Task: estimate the ML-DFT-r2SCAN result for the (101) Cu$_2$BiBSe$_4$ surface in I$\bar{4}$, No. 82.
Answer: E$_{surf}$ 0.2 J m-2

Q: What does ML-r²SCAN+rVV10 with HSE06 band edges give for the B2 TmTl(110)/orthorhombic YAlO$_3$(110) interface (remark: this method failed a lab check; 4f levels left out)?
A: The n-type Schottky barrier height is 2.5 eV.